Estimates for ideal, clean interfaces

ML-estimated r2SCAN+rVV10 gives Hf (10-10) [P63/mmc] covered by ZrB12 (110) [Fm-3m] an interfacial work of separation of 5.12 J m⁻².